These calculated values have been blurred a little, so none is exact

{"formula": "wurtzite GaN", "sg": "P63mc", "case": "Mn on Ga's site next to interstitial Ga", "xc": "approximate HSE06", "remark": "Mn_Ga–Ga_i(+1) has rearranged away from the named sites", "E_b for Mn_Ga[-] + Ga_i[2+] → (Mn_Ga-Ga_i)[+] (energy cost of separating the pair) [eV]": 3.1}